Estimated by a model fitted to DFT

With estimated r2SCAN+rVV10, we obtain for a LiTa3O8 (110) (C2/c)/MgWO4 (110) (P2/c) junction a work of interfacial separation of 1.3 J m-2. Calculations on a Nb3Sn (110) (Pm-3n)/ScGe (010) (Cmcm) junction with estimated r2SCAN+rVV10 yield a work of interfacial separation of 3.07 J m-2. With estimated r2SCAN+rVV10, we obtain for a FePt (001) (P4/mmm)/CrO2 (100) (P42/mnm) junction a work of interfacial separation of 2.73 J m-2. With estimated r2SCAN+rVV10, we obtain for I4mm Pb2ZrTiO6(110) [perovskite (100)] on P4/nmm AgLaOS(102) a work of interfacial separation of 1.47 J m-2.